Machine-learning estimates, not calculations

At the ML-predicted r2SCAN+rVV10 level, P4/nmm CaHI(001) on P-3m1 MgBr2(0001) shows a W_sep of 0.16 J/m².
At the ML-predicted r2SCAN+rVV10 level, a PtS(100)/ZnGeP₂(101) junction shows a W_sep of 1.47 J/m².
According to ML-predicted r2SCAN+rVV10, a tetragonal MoO₂(100)/CaCO₃(101̄4) junction (remark: this method failed a lab check: work of separation) has a W_sep of 0.81 J/m².
At the ML-predicted r2SCAN+rVV10 level, a LaMg₃(110)/Ho(101̄0) junction shows a W_sep of 2.05 J/m².
At the ML-predicted r2SCAN+rVV10 level, Pnna BiTaO4(010) on Pnna SnWO4(010) shows a W_sep of 1.5 J/m².
At the ML-predicted r2SCAN+rVV10 level, a LiPb(112̄0)/Rh₂O₃(001) junction (remark: this method failed a lab check: work of separation) shows a W_sep of 2.44 J/m².
According to ML-predicted r2SCAN+rVV10, P4/nmm LaOBr(001) on Fm-3m KF(100) has a W_sep of 0.15 J/m².
According to ML-predicted r2SCAN+rVV10, P63/mcm Zr5Ge3(10-10) on Pm-3m LaCd(110) has a W_sep of 2.57 J/m².
According to ML-predicted r2SCAN+rVV10, an YPt₂(111)/BaAgSb(0001) junction (remark: this method failed a lab check: work of separation) has a W_sep of 1.49 J/m².
At the ML-predicted r2SCAN+rVV10 level, a NiB(010)/V₂B₃(111) junction shows a W_sep of 3.48 J/m².
At the ML-predicted r2SCAN+rVV10 level, a Ca₂GeO₄(010)/CuAlS₂(110) junction shows a W_sep of 1.18 J/m².
According to ML-predicted r2SCAN+rVV10, a Ti₃InN(100)/CoSi(100) junction has a W_sep of 4.05 J/m².
At the ML-predicted r2SCAN+rVV10 level, a Cu(111)/WB(001) junction shows a W_sep of 3.96 J/m².
At the ML-predicted r2SCAN+rVV10 level, an YP(100)/Ni₃S₂(101̄1) junction shows a W_sep of 1.79 J/m².
According to ML-predicted r2SCAN+rVV10, a SiC(110) (F4̄3m)/cubic C(111) junction has a W_sep of 5.92 J/m².
According to ML-predicted r2SCAN+rVV10, a HfSiO₄(101)/Ca₃V₂O₈(112̄) junction has a W_sep of 1.77 J/m².
At the ML-predicted r2SCAN+rVV10 level, a Ti₃SiC₂(0001)/Ta₅N₆(0001) junction shows a W_sep of 3.26 J/m².
At the ML-predicted r2SCAN+rVV10 level, an InGaAs₂(112) [zincblende (110)]/ScNiSb(110) junction shows a W_sep of 1.98 J/m².
At the ML-predicted r2SCAN+rVV10 level, an Ir(100)/YbHg(111) junction shows a W_sep of 3.45 J/m².
At the ML-predicted r2SCAN+rVV10 level, K(110) on YTaO4(010) (M′-fergusonite structure) (remark: this method failed a lab check: a work of adhesion's change between two substrates) shows a W_sep of 0.64 J/m².
At the ML-predicted r2SCAN+rVV10 level, P63/mmc Cd(0001) on P4/nmm WO3(001) (remark: this method failed a lab check: work of separation) shows a W_sep of 0.57 J/m².
According to ML-predicted r2SCAN+rVV10, a Bi(0001)/Si-terminated 312 MAX-type Ti₃SiC₂(0001) stack (remark: this method has passed no lab check, and failed one on pairs that react) has a W_sep of 0.7 J/m².
At the ML-predicted r2SCAN+rVV10 level, R-3m Sb(0001) on I4/m Zr5Te4(100) shows a W_sep of 0.4 J/m².
At the ML-predicted r2SCAN+rVV10 level, R-3m Ti5Al2C3(0001) on P63/mcm Nb5N6(0001) shows a W_sep of 2.16 J/m².
According to ML-predicted r2SCAN+rVV10, a CoAl(110)/YP(100) junction has a W_sep of 1.92 J/m².
At the ML-predicted r2SCAN+rVV10 level, a SrPd₂(111)/Ac(100) junction shows a W_sep of 1.92 J/m².
At the ML-predicted r2SCAN+rVV10 level, a Pd₃Sn(111)/Mo₃Ge(100) junction shows a W_sep of 3.53 J/m².
At the ML-predicted r2SCAN+rVV10 level, a FeB(001)/IrO₂(101) junction shows a W_sep of 3.33 J/m².
According to ML-predicted r2SCAN+rVV10, a K₂SnCl₆(111)/K₃Bi(0001) junction has a W_sep of 0.67 J/m².
According to ML-predicted r2SCAN+rVV10, a ThCl₄(100)/WSe₂(0001) junction has a W_sep of 0.17 J/m².
At the ML-predicted r2SCAN+rVV10 level, a Ru(101̄0)/AgAlSe₂(110) junction (remark: this method failed a lab check: work of separation) shows a W_sep of 2.23 J/m².
At the ML-predicted r2SCAN+rVV10 level, a Re(0001)/paratellurite-type TeO₂(101) stack (remark: this method failed a lab check: a work of adhesion's change between two substrates) shows a W_sep of 1.59 J/m².